PtCuF6 (P-1), at 300 K by ML-r2SCAN => lattice thermal conductivity κl in the absence of isotopic disorder 3.9 W/mK
junction between GaAs1−xSbx (x = 0.3125) and InP grown on InAs0.9375P0.0625(001) by ML-HSE06+SOC (remark: this method failed a lab check) => CBM of the second layer relative to the first layer 0.14 eV
Hf3Os2Tl (Pm-3m) by ML-r2SCAN => ħω_p 3.80 eV
HfBe3V2W3O19 (P-1), (01-1) surface, from the bulk band edges by ML-HSE06 => VBM depth below vacuum 9.35 eV
SrMg3O4 (Pmmm) by ML-r2SCAN (remark: without LO-TO splitting) => top zone-centre optical mode 612 1/cm
MgAu(111) (Pm-3m) covered by Rh(111) (Fm-3m) by ML-r2SCAN+rVV10 (remark: this method failed a lab check) => ideal work of separation 3.01 J m-2
V solute in hcp Co at 700 K by ML-r2SCAN => free energy of grain boundary segregation -0.16 eV
AgSeO3F (P21), native F interstitial by ML-DD-RSH-CAM (remark: further charges may be stable) => trap level Et − Ev (0/-) 2.54 eV